Surrogate-model predictions

[ML-HSE06] monoclinic HfO2, W on Hf's site next to interstitial Li (remark: shallow levels aren't counted): -2/-3 charge-state transition energy above the VBM = 5.55 eV
[estimated HSE06] α-quartz SiO2 in P3221, V_Si-N_i pair (remark: shallow levels aren't counted): -1/-2 ionization level above the VBM = 5.33 eV
[estimated HSE06] wurtzite ZnO in P63mc, Na at an interstitial site as a nearest neighbour of Si on the O sublattice (remark: shallow levels aren't counted): transition level above valence band (+5/+3) = 0.14 eV
[surrogate HSE06] α-Al2O3, Si on Al's site next to interstitial Cu (remark: shallow levels aren't counted): (+2/0) level measured from the valence band maximum = 5.88 eV
[estimated HSE06] beta-Ga2O3, Sr at a site normally held by Ga next to C on the O sublattice (remark: shallow levels aren't counted): 0/-1 level relative to the VBM = 3.48 eV
[surrogate HSE06] bixbyite In2O3, Cd_In-Zr_In complex (remark: shallow levels aren't counted): E(+1/0) − E_VBM = 0.42 eV
[ML-estimated HSE06] wurtzite GaN in P63mc, In on Ga's site next to a vacancy of Ga (remark: shallow levels aren't counted): E(0/-1) − E_VBM = 1.39 eV